Estimated by a model fitted to DFT

estimated HSE gives a defect pair of an interstitial copper atom and an yttrium-for-boron substitution ($\mathrm{Cu_{i}}$–$\mathrm{Y_{B}}$) in c-boron nitride a pair binding energy (energy released on pairing) for $\mathrm{Y_{B}}^{×}$ + $\mathrm{Cu_{i}}^{•}$ ⇌ ($\mathrm{Y_{B}}$-$\mathrm{Cu_{i}}$)$^{•}$ of 0.71 eV.
ML-predicted HSE gives Mg on Zr's site next to Mo on Zr's site in monoclinic ZrO2 [P21/c] a pair binding energy (energy released on pairing) for Fermi level at the host's own trapped hole's level of -0.27 eV.
ML-HSE gives a defect pair of a phosphorus-for-silicon substitution and a calcium-for-silicon substitution ($\mathrm{P_{Si}}$–$\mathrm{Ca_{Si}}$) in 4H-silicon carbide (remark: shallow levels aren't counted) a (0/+) donor level above the valence band of 0.56 eV.
ML-predicted r²SCAN gives $\mathrm{Ta_{i}}$ diffusion in CaF$_2$ (calcium fluoride) [Fm$\bar{3}$m, no. 225] (fluorite-type, charge state +2) a migration barrier of 2.46 eV.